Estimates for ideal, clean interfaces

| compound | theory | remark | work of separation [J/m²] |
|---|---|---|---|
| Pnma IrGe (011) on P6₃/mmc nickel arsenide (101̄0) | estimated r2SCAN+rVV10 | - | 1.7 |
| Im3̄m iron (111) on P6₃/mmc Ti₂AlN (0001) | estimated r2SCAN+rVV10 | - | 4.6 |
| R3̄m KLaTe₂ (101̄4) on P3₂21 silica (101̄1) | estimated r2SCAN+rVV10 | - | 1.3 |
| P6₃/mmc tungsten diselenide (0001) on P3₁21 aluminum arsenate (0001) | estimated r2SCAN+rVV10 | - | 0.3 |
| P6̄m2 molybdenum phosphide (0001) on P6₃/mmc thallium (101̄1) | estimated r2SCAN+rVV10 | - | 2.5 |
| Pm-3m FeNi3(110) on P-62m SrAs(10-10) | estimated r2SCAN+rVV10 | this method failed a lab check: work of separation | 2.4 |
| P4₂/mnm tantalum dioxide (101) on Pnma nickel monosilicide (001) | estimated r2SCAN+rVV10 | - | 2.1 |
| tantalum monoboride (101)/indium (101) interface | estimated r2SCAN+rVV10 | this method has passed no lab check, and failed one on pairs that react | 2.4 |
| Pm3̄m VTc (111) on Fm3̄m calcium fluoride (111) | estimated r2SCAN+rVV10 | this method failed a lab check: work of separation | 0.7 |
| R3̄m Ba₃P₂O₈ (0001) on P6₃/mmc tungsten diselenide (0001) | estimated r2SCAN+rVV10 | - | 0.3 |
| R3̄m thallium bismuth sulfide (101̄4) on C2/m alumina (100) | estimated r2SCAN+rVV10 | - | 0.4 |
| P6₃/mmc dihafnium sulfide (101̄0) on Fm3̄m Co₂MnSi (211) | estimated r2SCAN+rVV10 | - | 2.6 |
| polar orthorhombic hafnia-structured zirconia (110)/aluminum (111) interface | estimated r2SCAN+rVV10 | this method failed a lab check: a work of adhesion's change between two substrates | 1.4 |
| Fd-3m Ge(100) on I-42m Cu2ZnGeSe4(001) | estimated r2SCAN+rVV10 | - | 0.8 |
| Pm-3m ScPt(110) on C2/m TaTe2(20-1) | estimated r2SCAN+rVV10 | - | 1.4 |
| Imm2 Cu2GeTe3(010) on R-3m Sb2Te2Se(0001) | estimated r2SCAN+rVV10 | this method failed a lab check: work of separation | 0.2 |
| P4₂/mnm iridium oxide (100) on Fm3̄m thorium monophosphide (100) | estimated r2SCAN+rVV10 | - | 3.2 |
| Fddd RuGa₂ (001) on R3̄m TlErS₂ (0001) | estimated r2SCAN+rVV10 | - | 0.6 |
| P-3m1 SrMg2As2(0001) on Fm-3m CeO2(110) | estimated r2SCAN+rVV10 | - | 1.7 |
| P6₂22 chromium disilicide (101̄0) on P2₁3 iron monosilicide (110) | estimated r2SCAN+rVV10 | - | 4.4 |
| Pa3̄ palladium diantimonide (100) on Fm3̄m Co₂FeAl (100) | estimated r2SCAN+rVV10 | - | 2.7 |
| Pm3̄m PrMg (111) on Pm3̄m ScPt₃ (111) | estimated r2SCAN+rVV10 | - | 3.3 |
| Im3̄m potassium (100) on I4/mmm Y₂BiO₂ (101) | estimated r2SCAN+rVV10 | - | 0.9 |
| R3m nickel(II) sulfide (112̄0) on Fm3̄m zirconium carbide (100) | estimated r2SCAN+rVV10 | - | 1.5 |
| La(001) on Mo2N(001) (anti-anatase structure) | estimated r2SCAN+rVV10 | this method has passed no lab check, and failed one on pairs that react | 2.5 |
| P4/nmm barium hydride chloride (001) on Imma zinc orthostannate (001) [spinel (100)] | estimated r2SCAN+rVV10 | - | 0.6 |
| Im3̄m tungsten (111) on Pm3̄m YbIn (100) | estimated r2SCAN+rVV10 | - | 3.4 |
| Pm3̄m YbPd (110) on Pa3̄ MgSe₂ (110) | estimated r2SCAN+rVV10 | this method failed a lab check: work of separation | 2.7 |
| I4/mcm copper dialuminide (101) on R3̄m antimony (0001) | estimated r2SCAN+rVV10 | - | 0.8 |
| Pm-3m VIr3(111) on Fm-3m BaO(100) | estimated r2SCAN+rVV10 | this method failed a lab check: work of separation | 1.3 |
| Fd3̄m TiW (100) [bcc (100)] on I4/mmm Sr₂ZnN₂ (001) | estimated r2SCAN+rVV10 | this method failed a lab check: work of separation | 1.6 |
| I4₁/amd dimolybdenum nitride (001) on Pm3̄m Mg₃NF₃ (100) | estimated r2SCAN+rVV10 | this method failed a lab check: work of separation | 2.4 |